Approximate values: calculated results with some random noise added.

For a crystalline Ti3AlC4 gate on amorphous hafnium oxide, with 7 O/nm² at the interface (remark: a learned potential made the glass), we find the approximate DFT-r2SCAN unrelaxed work of separation to be 3.33 J/m².
If you need the transition level above valence band (0/-1) for a defect pair of Li at the Ga position and H at an interstitial site in beta-gallia, approximate DFT-r2SCAN gives about 1.57 eV.
For a defect pair of N at the O position and P at the Si position in zircon-type hafnium orthosilicate, the approximate DFT-HSE06 metastable transition level below conduction band (+3/+2) is 6.6 eV.
If you need the lowest energy found relative to the nearest pair (charge 0, 3.61 Å apart) for Al on Zr's site next to F on O's site in monoclinic ZrO2 (P21/c), approximate DFT-r2SCAN gives about 0.69 eV.
For the segregation energy (from the interior of Si0.75Ge0.25) for Sn substituting for Ge or Si at the Si/Si0.75Ge0.25(001) interface (1.66×10¹⁴ cm⁻²) (remark: the alloy is an ordered stand-in), the approximate DFT-HSE06 value is about 0.0 eV.
